None of the values below was calculated or measured; each is a machine-learned estimate of what the named method would yield. Some random noise has been added.

For the pair binding energy (energy of the isolated neutral defects minus that of the neutral pair) for the first-neighbour pair formed by an extra Cl atom between lattice sites and substitutional Re on the C site in diamond, the ML-HSE06 value is 3.3 eV.
[ML-HSE06] The binding energy for the nearest-neighbour configuration of substitutional Ba on the Sn site and a single N atom replacing O in SnO (P4/nmm) (remark: all defects neutral) is about 0.27 eV.
For the nearest-neighbour configuration of an interstitial Sc atom and substitutional As on the C site in SiC (F-43m), ML-HSE06 gives the pairing energy (isolated neutral defects minus neutral pair, positive if bound) as 0.12 eV.
Result for the nearest-neighbour configuration of Na occupying one Zr site and an empty Si lattice site in ZrSiO4 (I41/amd) (remark: all defects neutral), ML-HSE06 level, pairwise binding energy: about 4.9 eV.
We report the ML-HSE06 binding energy (energy released when two neutral defects form a neutral pair) for a complex of interstitial Sc and Cl occupying one O site at nearest-neighbour separation in rutile TiO2 as -0.9 eV.
If ML-HSE06 is used for rutile GeO2 with Cr occupying one Ge site sitting right next to the Se-on-O substitution, the resulting defect binding energy (pair and separate parts all uncharged, positive means bound) is about 0.9 eV.
Note on a single Ta interstitial in the first coordination shell of Cu occupying one Al site in AlAs: defect-pair binding energy (all species neutral, positive for attraction) with ML-HSE06 is about 2.7 eV.
Note that the ML-HSE06 pair binding energy for Mn substituting for Te immediately neighbouring a single Na adatom in monolayer MoTe2 (remark: all defects neutral) is 1.2 eV.
The ML-HSE06 functional places the pair binding strength (energy by which the neutral pair lies below its separate neutral constituents) for Co at an interstitial site with the As-on-S substitution as its nearest neighbour in MoS2 (P63/mmc) at 1.1 eV.
Note on the nearest-neighbour pair of one Co atom in place of a host Ge atom and the O vacancy in rutile GeO2 (remark: all defects neutral): binding energy with ML-HSE06 is 2.1 eV.
Result for the nearest-neighbour pair of an interstitial Ag atom and the H-on-As substitution in zinc-blende GaAs, ML-HSE06 level, pair binding strength (energy by which the neutral pair lies below its separate neutral constituents): 2.3 eV.
If ML-HSE06 is used for Sb at a site normally held by Te in the first coordination shell of interstitial Na in zinc-blende CdTe, the resulting pairing energy (isolated neutral defects minus neutral pair, positive if bound) is about 1.6 eV.
For the binding energy (cost of moving the two defects far apart, all species neutral) for the nearest-neighbour pair of the P-on-O substitution and N on the O sublattice in BeO, the ML-HSE06 value is 2.8 eV.
The ML-HSE06 data give the neutral-pair binding energy for substitutional Sr on the B site with a single P atom replacing B as its nearest neighbour in bulk hexagonal BN as 3.92 eV.
Entry for a pair of adjacent defects in InGaZnO4 (P2/m) comprising one Mn atom in place of a host Zn atom and a vacancy on the Zn sublattice (remark: all defects neutral): ML-HSE06 defect-pair binding energy = about 3.3 eV.
Our ML-HSE06 estimate of the pairing energy (isolated neutral defects minus neutral pair, positive if bound) for Pd substituting for Zn immediately neighbouring one C atom in place of a host O atom in wurtzite ZnO is about 3.3 eV.
